ML estimates for known or invented materials (not simulated directly)

Fe8Y7O24 (space group Cm, no. 8) | ML-DFT (r2SCAN) | E_f: -2.7 eV/atom